In0.5625Al0.4375P/AlAs on GaAs(001) by ML-HSE06+SOC (remark: this method failed a lab check) => barrier height for holes going from the first layer to the second layer -0.2 eV
Zr3Ru2Rh (space group No. 123) by ML-DFT (r2SCAN) => E_f -0.8 eV/atom
Ba15Na21Au14N10 (space group No. 139) by ML-DFT (r2SCAN) => estimated E_gap 0.0 eV
MnBe3 (space group No. 123) by ML-revTPSS => E_f -0.1 eV/atom